Formula; Symmetry; Case; Method; Remark; Result
La3BeAlS7; P63; Ni on Al's site, in the growth that favours it most; ML-r²SCAN with HSE06 band edges; further charges may be stable; E_form (EF at midgap) -0.25 eV
Mg5VO6(001); C2/m, no. 12; -; ML-r²SCAN+U; -; VBM depth below vacuum 2.95 eV
Fm-3m LaBi(100) on P21/c Pb2O3(10-1); -; -; ML-r²SCAN+rVV10 with HSE06 band edges; this method failed a lab check; n-SBH 0.25 eV
CsSr2Br5(011); Imma, no. 74; -; ML-r²SCAN+rVV10; -; γ_surf 0.25 J/m2
BiHf8Te15; Cm, no. 8; -; ML-r2SCAN; -; rigidity modulus 15.7 GPa
Sr8In2Ga; C2/m, no. 12; -; ML-r2SCAN; -; B0 20.1 GPa
GdSc3O6; C2, no. 5; -; ML-r2SCAN; -; hole mass 4.6 m_0
rhombohedral Ga2O3 (0001) covered by tetragonal NbP (001); -; -; ML-r²SCAN+rVV10 with HSE06 band edges; this method failed a lab check; n-SBH 0.47 eV